Rough figures, taken from calculations and perturbed at random.

Note on Li as an interstitial at the interface of Ge on Si(111) (1.95×10¹⁴ per cm²): solute segregation energy ΔE_seg referenced to a bulk-like site in Ge with approximate HSE06 is about -0.04 eV.
If you need the ΔE_seg (In0.25Ga0.75N bulk → interface) for Mg substituting for Ga or In at the In0.25Ga0.75N/GaN(0001) interface (2.85×10¹⁴ per cm²), approximate r2SCAN gives 0.01 eV.
The approximate HSE06 functional places the solute segregation energy ΔE_seg referenced to a bulk-like site in Ge for an interfacial Tl_Ge or Tl_Si defect in the Ge/Si(001) heterostructure (1.69×10¹⁴ per cm²) at 0.0 eV.
When Cd substituting for Ga or In at the In0.5Ga0.5As/InP(001) interface (1.43×10¹⁴ per cm²) is treated with approximate HSE06, the ΔE_seg (InP bulk → interface) is -0.2 eV.
Q: What is the approximate HSE06 solute segregation energy ΔE_seg referenced to a bulk-like site in Ge for Se_Ge at the GaAs/Ge(110) heterointerface (1.46×10¹⁴ per cm²)? A: -0.4 eV.
Method: approximate HSE06; property: ΔE_seg (Si0.5Ge0.5 bulk → interface); structure: Sn in place of Ge or Si at the interface of Si0.5Ge0.5 on Si(110) (1.19×10¹⁴ per cm²) (remark: the alloy is an ordered stand-in); value: 0.0 eV.
Approximate r2SCAN predicts the ΔE_seg (In0.5Al0.5As bulk → interface) for tellurium occupying the arsenic site at the boundary between the In0.5Al0.5As layer and the underlying In0.5Ga0.5As(001) (1.44×10¹⁴ per cm²) to be about -0.28 eV.
For nitrogen occupying the arsenic site at the boundary between the In0.25Ga0.75As layer and the underlying GaAs(001) (1.56×10¹⁴ per cm²), the ΔE_seg (In0.25Ga0.75As bulk → interface) at the approximate HSE06 level of theory is about -0.04 eV.
At the approximate r2SCAN level, the ΔE_seg (Si0.5Ge0.5 bulk → interface) for the Si0.5Ge0.5/Si(110) heterojunction with Na incorporated interstitially at the interface (0.6×10¹⁴ per cm²) (remark: the alloy is an ordered stand-in) is 0.03 eV.
Checked the approximate r2SCAN ΔE_seg (GaN bulk → interface) for Be in place of Al or Ga at the interface of Al0.25Ga0.75N on GaN(0001) (2.85×10¹⁴ per cm²) and got about 0.0 eV.
For the ΔE_seg (AlN bulk → interface) of oxygen occupying the nitrogen site at the boundary between the AlN layer and the underlying GaN(0001) (2.85×10¹⁴ per cm²), approximate r2SCAN yields -0.45 eV.
Note that the approximate r2SCAN solute segregation energy ΔE_seg referenced to a bulk-like site in Si for Cu as an interstitial at the interface of Si on Si0.75Ge0.25(001) (1.66×10¹⁴ per cm²) (remark: the alloy is an ordered stand-in) is -0.06 eV.
Estimated ΔE_seg (GaAs bulk → interface) for the GaAs/Ge(110) heterojunction with O incorporated interstitially at the interface (1.46×10¹⁴ per cm²) (approximate HSE06): about -0.76 eV.
Within the approximate HSE06 approximation, the solute segregation energy ΔE_seg referenced to a bulk-like site in Si for Al in place of Ge or Si at the interface of Ge on Si(001) (1.69×10¹⁴ per cm²) takes the value -0.71 eV.
The ΔE_seg (In0.5Al0.5P bulk → interface) obtained with approximate r2SCAN for Sc_Al, Sc_Ga or Sc_In at the In0.5Al0.5P/In0.5Ga0.5P(001) interface (0.78×10¹⁴ per cm²) is -0.1 eV.
For reference, the approximate r2SCAN solute segregation energy ΔE_seg referenced to a bulk-like site in Si for Ga incorporated on Ge or Si sites at the boundary between the Si0.75Ge0.25 layer and the underlying Si(110) (0.6×10¹⁴ per cm²) (remark: the alloy is an ordered stand-in) is -0.2 eV.
In this work, the ΔE_seg (Al0.25Ga0.75N bulk → interface) for oxygen occupying the nitrogen site at the boundary between the Al0.25Ga0.75N layer and the underlying GaN(0001) (0.95×10¹⁴ per cm²) at the approximate r2SCAN level is 0.0 eV.
For the solute segregation energy ΔE_seg referenced to a bulk-like site in Si for an interfacial Bi_Ge or Bi_Si defect in the Ge/Si(110) heterostructure (0.8×10¹⁴ per cm²), the approximate r2SCAN value is about -0.11 eV.
